Machine-learning estimates, not calculations

ML-estimated HSE run on o-HfO2 (space group Pca2_1, #29), Ta atom occupying a Hf lattice site next to a Sc atom occupying a Hf lattice site finished: binding energy (positive if they attract) (between neutral defects) = 4.22 eV